{"compound": "Y3CuSiS7", "space_group": "P63", "system": "F on S's site", "method": "an ML model of the study of a defect (r²SCAN, against HSE06's band edges)", "remark": "further charges may be stable", "defect's formation energy in mid-gap, under the growth that favours it [eV]": 1.1}
{"compound": "CuGe2YTe4", "space_group": "Pnma", "method": "ML-r²SCANh", "electronic permittivity": 14}
{"compound": "Sn (tin)", "space_group": "I4₁/amd, no. 141", "system": "single arsenic impurity atom", "method": "ML-r²SCAN", "heat of solution from its element [eV]": 0.2}
{"compound": "BaZnAsF", "space_group": "P4/nmm, no. 129", "system": "Te substitutional on As", "method": "ML-HSE06", "remark": "further charges may be stable", "transition level above valence band (+1/0) [eV]": 1.1}
{"compound": "CsKF₂", "space_group": "Pnma, no. 62", "system": "(011)-oriented surface", "method": "ML-r²SCAN", "ionization energy [eV]": 5.5}
{"compound": "LuCu/a-HfSiO₄ stack", "method": "ML-r²SCAN", "remark": "a learned potential made the glass", "unrelaxed work of separation [J/m²]": 2.6}
{"compound": "ZnInGaO₄ (indium gallium zinc oxide)", "space_group": "R3m, no. 160", "method": "ML-r²SCAN, quasi-harmonic to first order", "mean linear thermal expansion at 300 K by r2SCAN [10⁻⁶/K]": 5}
{"compound": "Hf₃Fe₂Ge₄", "space_group": "C2/m, no. 12", "system": "(31-1)-oriented surface", "method": "ML-r²SCAN", "work function [eV]": 4.3}